Estimates, from a fitted model

# ML-estimated energy gap [electronvolts]; ML-estimated modulus of compression [GPa]; ML-estimated Young modulus [GPa]; ML-estimated linear thermal expansion coefficient [ppm/°C]
BaFe2B2O7 | 2.24 90 100 8.3
Lu0.33Yb0.67VO4 | 3.67 140 150 4.7
Ba0.4Pb0.6S2 | 1.80 34 46 15.9
Ag4SeO | 0.69 69 40 17.5
monoclinic GdH2BrO5 (#4) | 4.99 51 57 23.7
V(NH3)3F5 | 3.64 23 32 24.5
GdBi0.01Ti0.99O3 | 1.18 160 190 10.1
Ba3LaSb3O12 | 3.81 120 150 10.9
Hf0.95Sn0.05O2 | 5.74 200 260 6.2
BaV2SeS8 | 1.39 25 31 16.0
LaP0.92V0.08O4 | 4.55 120 130 8.0
Cd4GaAgTe6 | 1.20 40 41 7.9
YAg(SO4)2 (P-1) | 5.28 65 68 12.7
Cd2FeVTe6 | 0.42 31 34 13.9
RbHgI3 | 2.55 13 17 32.9
KZn4AsP2 | 1.23 44 65 21.2
K2LiYCl6 | 7.01 21 28 32.4
HgGa4S7 | 3.01 47 61 8.4
Zn1.03Cu0.398Co1.592Sn0.99Se4 | 1.03 45 57 11.2
Ag2ZnGeTe4 (I-4) | 0.85 42 45 8.0
Be0.75Zn1.25PN3 | 4.74 200 300 5.9
tetragonal Cu1.85Zn1.1SnNi0.7S3.4 (#82) | 1.19 70 80 11.3
SrLi2GeSe4 | 2.54 36 45 18.2
CsPb0.45Sn0.55I3 | 1.32 15 19 29.7